Estimated by a model fitted to DFT

Formula; Space group; System; Functional; Remark; Result
4H-SiC; -; O_C-Mn_i pair; ML-predicted HSE06; shallow levels aren't counted; E(+3/+2) − E_VBM 0.54 eV
diamond cubic Si; Fd-3m; Ag_Si-Li_i pair; surrogate HSE06; shallow levels aren't counted; thermodynamic charge transition level (-1/-2) from the valence band 1.12 eV
monoclinic HfO2; -; nearest-neighbor pair of a missing oxygen atom and nitrogen at an oxygen site; surrogate HSE06; shallow levels aren't counted; position of the -1/-2 level above the VBM 5.57 eV
β-Ga2O3; -; As occupying one O site as a nearest neighbour of the N-on-O substitution; ML-HSE06; shallow levels aren't counted; E(+4/+2) − E_VBM 1.53 eV
h-BN; -; complex of rhenium substituting for boron and silicon replacing a boron atom; ML-predicted HSE06; shallow levels aren't counted; +1/0 ionization level above the VBM 2.97 eV
β-Si3N4; -; substitutional Mg on the Si site with one Lu atom in place of a host Si atom as its nearest neighbour; ML-predicted HSE06; shallow levels aren't counted; ε(0/-1) above the valence band maximum 1.07 eV
rhombohedral LaAlO3; R-3c; nearest-neighbour configuration of Ca on the La sublattice and one Be atom in an interstitial position; ML-HSE06; shallow levels aren't counted; ε(+1/-1) − E_V 4.96 eV
wurtzite AlN; P63mc; nearest-neighbour pair of W occupying one Al site and Ge occupying one Al site; ML-estimated HSE06; shallow levels aren't counted; (0/-1) level measured from the valence band maximum 4.44 eV